Estimated by a model fitted to DFT

With ML-estimated r2SCAN+rVV10, we obtain for Pt(001) on Ta2B(101) (remark: this method has passed no lab check, and failed one on pairs that react) an interface separation energy of 5.97 J/m^2.

Calculations on I4/mmm In(101) on R-3m Bi2Te3(0001) with ML-estimated r2SCAN+rVV10 (remark: this method failed a lab check: work of separation) yield a work of separation per unit area of 0.42 J/m^2.

Calculations on a FeB-type ZrGe(010)/A15 Nb3Au(110) junction with ML-estimated r2SCAN+rVV10 yield a work of separation per unit area of 4.16 J/m^2.

With ML-estimated r2SCAN+rVV10, we obtain for P-6m2 ZrTe(10-10) on I-42d CdSnAs2(110) (remark: this method failed a lab check: work of separation) a work of separation per unit area of 0.28 J/m^2.

Calculations on a NaCl-type LuN(100)/tetragonal Na2HgO2(110) junction with ML-estimated r2SCAN+rVV10 yield a work of separation per unit area of 1.01 J/m^2.

With ML-estimated r2SCAN+rVV10, we obtain for Cmce Ga(100) on P63/mmc MnAs(10-10) a work of separation per unit area of 1.14 J/m^2.

With ML-estimated r2SCAN+rVV10, we obtain for an orthorhombic NiSi(011)/orthorhombic CdP2(010) junction (remark: this method failed a lab check: work of separation) a work of separation per unit area of 1.11 J/m^2.

Calculations on Fm-3m Ag(110) on I41/amd WB(001) with ML-estimated r2SCAN+rVV10 yield a work of separation per unit area of 2.22 J/m^2.

Calculations on a D88 Ti5Si3(0001)/trigonal SiTe2(0001) junction with ML-estimated r2SCAN+rVV10 yield a work of separation per unit area of 2.74 J/m^2.

With ML-estimated r2SCAN+rVV10, we obtain for an orthorhombic Cu3AsS4(010)/zircon-type ThSiO4(100) junction a work of separation per unit area of 0.89 J/m^2.

With ML-estimated r2SCAN+rVV10, we obtain for Au(001) on C-ended Ti3AlC(001) (antiperovskite structure) (remark: this method has passed no lab check, and failed one on pairs that react) an interface separation energy of 2.75 J/m^2.

With ML-estimated r2SCAN+rVV10, we obtain for a cubic OsSi(110)/orthorhombic SrHfO3(001) junction a work of separation per unit area of 1.83 J/m^2.

With ML-estimated r2SCAN+rVV10, we obtain for a B2 NdZn(110)/C-type Ho2O3(110) junction (remark: this method failed a lab check: work of separation) a work of separation per unit area of 1.91 J/m^2.

With ML-estimated r2SCAN+rVV10, we obtain for a tetragonal CrO2(101)/monoclinic Ta2Te3(20-1) junction a work of separation per unit area of 0.65 J/m^2.

With ML-estimated r2SCAN+rVV10, we obtain for an orthorhombic V3B4(110)/tetragonal Ba3In2O6(001) junction (remark: this method failed a lab check: work of separation) a work of separation per unit area of 1.78 J/m^2.

Calculations on Pmmn CuTe(001) on Fm-3m YSb(100) with ML-estimated r2SCAN+rVV10 yield a work of separation per unit area of 0.38 J/m^2.